Rough figures, taken from calculations and perturbed at random.

For interstitial Zn diffusion in wurtzite BeO (P6$_3$mc, net charge 0), the migration barrier (within the (0 0 1) plane) expected from approximate hybrid DFT (HSE06) is 2.0 eV.
For S migration by the vacancy mechanism in SiC (F-43m, 3C, on Si's site, paired with a vacancy of Si, charge 0, unpaired electrons: 2), we find the approximate hybrid DFT (HSE06) migration barrier (in all three dimensions) to be 5.36 eV.
System: interstitial Br diffusion in magnesium oxide MgO (singly positive) (remark: The lowest form's or the saddle's largest moves, in the smaller cell and then in HSE06, add up to over 0.8 Å, so HSE06's value is less sure); functional: approximate DFT (r2SCAN); migration barrier (in all three dimensions): 2.34 eV.
The table lists the approximate DFT (r2SCAN) migration barrier (in all three dimensions) for C migration by the interstitial mechanism in LiTaO3 (R3c, rhombohedral, charge -2) (remark: The lowest form's or the saddle's largest moves, in the smaller cell and then in HSE06, add up to over 0.8 Å, so HSE06's value is less sure) as 1.0 eV.
The migration barrier (in all three dimensions) that approximate DFT (r2SCAN) assigns to P migration by the interstitial mechanism in LiTaO3 (R3c, rhombohedral, charge +5) (remark: In r2SCAN a form with the displaced host atom further from the guest, or the host further rearranged, lies up to 1.1 eV below the lowest compact form; The lowest form's or the saddle's largest moves, in the smaller cell and then in HSE06, add up to over 0.8 Å, so HSE06's value is less sure) is about 2.11 eV.
Note that the approximate hybrid DFT (HSE06) migration barrier (in all three dimensions) for interstitial O diffusion in diamond-cubic C (Fd$\bar{3}$m, net charge 0) is 3.06 eV.
